# Machine-learning estimates for possibly hypothetical materials

Yb3InAs4O16 (P2), at 300 K; ML-DFT-r2SCAN; isotope-pure lattice thermal conductivity (LTC) 3.4 W/(m·K)